ML estimates for known or invented materials.

Ge4NiGa (Cmmm, no. 65) by ML-DFT-r2SCAN => reflectance at a wavelength of 633 nm 61 %
NiMg4 (P3m1) by ML-DFT-r2SCAN => reflectance at a wavelength of 633 nm 68 %
LaIrZn2 (Cmcm, no. 63) by ML-DFT-r2SCAN => reflectance at a wavelength of 633 nm 54 %
Ba3Hf2FeSi12Ni8Pd4 (R3, no. 146) by ML-DFT-r2SCAN => reflectance at a wavelength of 633 nm 51 %
SrGaIn2 (Cmcm, no. 63) by ML-DFT-r2SCAN => reflectance at a wavelength of 633 nm 60 %
CuHgPo2 (R-3m, no. 166) by ML-DFT-r2SCAN => reflectance at a wavelength of 633 nm 63 %
MgCo3 (R-3m, no. 166) by ML-DFT-r2SCAN => reflectance at a wavelength of 633 nm 64 %
Ba3Au2Zn3 (Cmcm, no. 63) by ML-DFT-r2SCAN => reflectance at a wavelength of 633 nm 64 %
CaLaAl4In3Au (P-4m2, no. 115) by ML-DFT-r2SCAN => reflectance at a wavelength of 633 nm 61 %
Y6PtAg5 (Cmmm, no. 65) by ML-DFT-r2SCAN => reflectance at a wavelength of 633 nm 53 %
Ba2Al3Ag13Au5 (P4/mmm, no. 123) by ML-DFT-r2SCAN => reflectance at a wavelength of 633 nm 75 %
RhZn3As (Cmcm) by ML-DFT-r2SCAN => reflectance at a wavelength of 633 nm 51 %